Machine-learning estimates, not calculations

| Crystal | Functional | Remark | Work of separation [J/m²] |
|---|---|---|---|
| Ti₆Ge₅(011) [Ibam]/RbYS₂(10-14) [R-3m] interface | ML-predicted r²SCAN+rVV10 | this method failed a lab check: work of separation | 1.06 |